Estimated by a model fitted to DFT

compound & method & remark & interface separation energy [J/m²] \\
\hline
Pnma SrNbO3(010) on Fm-3m YN(100) & ML-r²SCAN+rVV10 & this method failed a lab check: work of separation & 1.88 \\
cubic Mo$_{3}$Ga(100) grown on orthorhombic NiSi(011) & ML-r²SCAN+rVV10 & - & 4.09 \\
cubic LaRu$_{2}$(100) grown on tetragonal Hf$_{3}$Te$_{2}$(001) & ML-r²SCAN+rVV10 & - & 1.56 \\
orthorhombic Ru$_{5}$Si$_{3}$(110) grown on hexagonal LaZn$_{5}$(10$\bar{1}$0) & ML-r²SCAN+rVV10 & - & 3.61 \\